Estimated by a model fitted to DFT

Q: What does ML-r²SCAN+rVV10 give for a PdSb₂(111) (Pa3̄)/Ti₂AlC(0001) (P6₃/mmc) junction?
A: The ideal work of separation (W_sep) is 3.4 J/m^2.

Task: estimate the ML-r²SCAN+rVV10 result for Fm-3m Co2MnGa(110) on Fd-3m C(110) (remark: this method failed a lab check: work of separation).
Answer: ideal work of separation (W_sep) 4.4 J/m^2

Task: estimate the ML-r²SCAN+rVV10 result for a ScGe₂(010) (Cmcm)/Nb₂Se(100) (C2/m) junction.
Answer: ideal work of separation (W_sep) 1.9 J/m^2

Task: estimate the ML-r²SCAN+rVV10 result for the Sr-ended cubic perovskite-type SrVO₃(001)–CoAl(110) interface (remark: this method has passed no lab check, and failed one on pairs that react).
Answer: separation work 1.1 J/m^2